Estimated by a model fitted to DFT

Within ML-r2SCAN+rVV10, P-42m AgIn5Se8(001) on P-4m2 AlGaAs2(100) [zincblende (110)] is found to have a work of interfacial separation of 0.29 J/m².